Surrogate-model predictions (not first-principles results):

With ML-r²SCAN+rVV10 with HSE06 band edges, we obtain for P-3m1 PdTe2(0001) on P213 ZrOS(110) (remark: this method failed a lab check) an electron barrier height of 1.48 eV.